Surrogate-model predictions

| Formula | Symmetry | Case | Functional | Result |
|---|---|---|---|---|
| CdTe | - | 0 state of S_int, zinc-blende | surrogate HSE06 | activation energy for migration 0.66 eV |
| tetragonal TiO₂ | I4₁/amd, no. 141 | migration of the vanadium interstitial, anatase, charge state +2 | ML-HSE06 | migration barrier 1.26 eV |
| HfO2 | - | In_Hf + V_Hf complex, q = -5, monoclinic | estimated r2SCAN | activation energy for migration 2.31 eV |
| Y2O3 | Ia-3 | Na_Y + V_Y complex in the -5 charge state, bixbyite | ML-r2SCAN | activation energy for migration 2.3 eV |
| Cu2O | Pn-3m | migration of interstitial bromine, cuprite, charge +3 | ML-estimated HSE06 | diffusion barrier 1.15 eV |
| zircon, ZrSiO4 | - | mobile interstitial I carrying total charge +3 | ML-HSE06 | migration enthalpy 0.85 eV |
| SiC | F-43m | vanadium migration by the interstitial mechanism, 3C, charge 0 | ML-predicted HSE06 | migration barrier 2.49 eV |
| TiSi2 | - | Re(Ti) diffusing via V(Ti), C54 | estimated r2SCAN | migration enthalpy 4.71 eV |
| AlAs | F-43m | mobile interstitial Br [+3], zinc-blende | ML-predicted HSE06 | hopping barrier for long-range diffusion 1.82 eV |
| BN | - | interstitial Pt, q = +1, zinc-blende | ML-predicted r2SCAN | energy barrier for diffusion (excluding formation) 1.45 eV |
| GeO2 | P42/mnm | vanadium migration by the interstitial mechanism, rutile, charge +2 | ML-DFT-HSE06 | migration barrier 1.08 eV |
| YF3 | - | Se_F-V_F pair, q = 0, orthorhombic | ML-r2SCAN | energy barrier for diffusion (excluding formation) 1.24 eV |
| bulk 2H-MoS2 | - | Cl atom at an interstitial site in charge state +1 | ML-estimated r2SCAN | migration enthalpy 0.75 eV |
| ZrO2 | P42/nmc | Fe_i carrying total charge +1, tetragonal | estimated HSE06 | migration barrier 1.96 eV |
| hcp Ti | - | Se on Ti moving with a neighbouring V_Ti | ML-estimated r2SCAN | activation energy for migration 1.09 eV |
| zinc-blende ZnTe | - | 0 state of W atom at an interstitial site | ML-predicted r2SCAN | hopping barrier for long-range diffusion 1.07 eV |
| wurtzite BeO | - | Ge interstitial with charge 0 | ML-r2SCAN | energy barrier for diffusion (excluding formation) 1.01 eV |
| NiSi2 | - | Ag_Si with a neighbouring V_Si, fluorite-type | estimated r2SCAN | diffusion barrier 1.79 eV |
| Si | Fd-3m | vacancy-mediated niobium diffusion, diamond-cubic, on Si's site, paired with a vacancy of Si, charge -1 | surrogate r2SCAN | migration barrier 2.08 eV |
| wurtzite ZnO | - | mobile interstitial Co in the +1 charge state | surrogate r2SCAN | energy barrier for diffusion (excluding formation) 0.69 eV |
| β-Ga2O3 | - | 0 state of interstitial Mo atoms | ML-predicted r2SCAN | kinetic barrier to long-range diffusion 0.96 eV |
| SiGe | F-43m | interstitial Cd atoms with charge 0, ordered zinc-blende | ML-predicted r2SCAN | migration barrier 1.07 eV |
| GaN | P63mc | mobile interstitial Sr, q = +2, wurtzite | estimated HSE06 | rate-limiting migration barrier 1.1 eV |
| hexagonal La2O3 | - | vacancy-assisted Br on O sites (with V_O) with charge +3 | ML-r2SCAN | migration energy 1.65 eV |
| fcc Cu | - | Y substituting Cu and migrating via a Cu vacancy | ML-estimated r2SCAN | diffusion barrier 0.96 eV |
| In2O3 | Ia-3 | Ge migration by the interstitial mechanism, bixbyite, charge +2 | ML-estimated r2SCAN | rate-limiting migration barrier 1.39 eV |
| GaAs | F-43m | diffusing Mn interstitials, q = 0, zinc-blende | surrogate r2SCAN | migration barrier 0.41 eV |
| AlN | P63mc | mobile interstitial Si with charge +2, wurtzite | surrogate r2SCAN | rate-limiting migration barrier 1.12 eV |
| S2 W1 | P6_3/mmc, No. 194 | interstitial vanadium diffusion, bulk 2H, q = +2 | surrogate DFT-HSE06 | migration barrier 1.28 eV |
| zinc-blende GaP | - | Pd(i) in the +2 charge state | ML-estimated r2SCAN | migration barrier 0.78 eV |
| Si3N4 | P63/m | interstitial C in the -2 charge state, β-phase | surrogate HSE06 | migration energy 1.11 eV |
| rhombohedral LaAlO3 | - | Mn interstitial, q = +1 | ML-predicted HSE06 | migration energy 1.76 eV |